However they are worded, all statements below give machine-learned estimates of the named method's results, not calculations or measurements. Some random noise has been added.

The estimated r2SCAN data give the minimum segregation energy (interface minus semiconductor interior, at the most favourable site) for As at a site normally held by Si located at the Si(001)/Mo3Ge boundary (remark: an idealized interface) as -0.8 eV.
Result for one Zn atom in an interstitial position at the buried interface of amorphous Y0.8Al0.2O1.5-covered Si(001) (remark: an idealized interface; a learned potential made the glass), estimated r2SCAN level, solute segregation energy (energy with the dopant at its preferred interface site less that with it in the semiconductor): -1.1 eV.
The work of separation (relaxed, with the impurity staying on whichever surface gives the lower energy) that estimated r2SCAN+rVV10 assigns to RuAl(110) in contact with orthorhombic perovskite-type YAlO3(100) across an interface containing 9.2e14 Cl atoms per square centimetre (remark: this method failed a lab check: a work of adhesion's change between two substrates) is about 0.5 J/m2.
Estimated HSE06 | Sb at a site normally held by N in the first coordination shell of C on the Ga sublattice in wurtzite GaN | binding energy (energy released when two neutral defects form a neutral pair) | about 2.0 eV
If estimated HSE06 is used for an extra Ta atom between lattice sites held at a dopant-vacancy complex of composition B3V in silicon, the resulting interstitial trapping energy (energy before capture minus energy after, neutral charge states throughout) is 4.63 eV.
We consider a layer of Bi(0001) on a substrate of B-ended HfB2(0001) (aluminium diboride structure) with 10.0 atoms/nm² of P sandwiched between them (remark: this method has passed no lab check, and failed one on pairs that react), for which the estimated r2SCAN+rVV10 work of separation (relaxed separated slabs minus the joined interface, per unit area, with the impurity on its preferred side) is about 0.68 J/m².
If estimated r2SCAN is used for the Mo(110)/Ti-ended PbTiO3(100) (tetragonal perovskite structure) stack with a sheet density of 6.1e14 C atoms per cm² between the layers (remark: not checked against measurements), the resulting relaxed interfacial work of separation is about 0.76 J/m².
For one Pd atom in an interstitial position in the interfacial region of Ca/Si(110) (remark: an idealized interface), we find the estimated r2SCAN dopant segregation energy (positive if the dopant prefers the semiconductor interior to every interface site) to be -2.5 eV.
System: a layer of Au(001) on a substrate of B-ended NbB2(0001) (aluminium diboride structure) with 3/4 ML of O sandwiched between them (remark: not checked against measurements); functional: estimated r2SCAN; relaxed work of separation (cost per unit area of detaching the film, with the impurity on the more favourable face): 0.2 J/m².
For the complex formed when interstitial Hf joins a single Al3V defect in Si (remark: all defects neutral), the estimated HSE06 incremental interstitial binding energy is 1.7 eV.
The entry for the nearest-neighbour configuration of interstitial Pd and one Ba atom in place of a host Ga atom in GaAs (F-43m) (remark: all defects neutral) records the estimated HSE06 pairwise binding energy as 1.86 eV.
As for the C_Si substitutional defect at the Si(110) face beneath a layer of Ni2Ga3 (relaxed from COD 7221118) (remark: an idealized interface), the bulk-to-interface transfer energy (dopant energy at the best interface site minus that in the semiconductor) with estimated r2SCAN comes out at -0.3 eV.
What does estimated HSE06 give for the total binding energy (fully separated minus clustered, neutral charge states throughout) of a single ZnIn2V defect in germanium? 2.75 eV.
Estimated HSE06 | a single Cr atom replacing Si immediately neighbouring substitutional Sb in Si (Fd-3m) | pair binding strength (energy by which the neutral pair lies below its separate neutral constituents) | 1.4 eV
We report the estimated HSE06 pair binding energy (neutral charge states, negative if unbound) for Sr substituting for Si next to a single S interstitial in 3C-SiC as 1.9 eV.
